Neural-network predictions for materials that may not exist.

| Compound | Space group | Theory | Result |
|---|---|---|---|
| In2SnTe4 | No. 147 | ML-r²SCAN+rVV10 | net magnetization 0.00 μB/atom |
| CrWF7 | No. 2 | ML-r²SCAN+U | T_MF 92 K |
| ordered AuGa1.5Al0.5 | No. 224 | ML-r2SCAN | ε_2^inter(1.25 eV) 15 |
| K2RbMg2CdF9 | No. 9 | ML-r2SCAN | ΔE(VB1–VB2) 0.00 eV |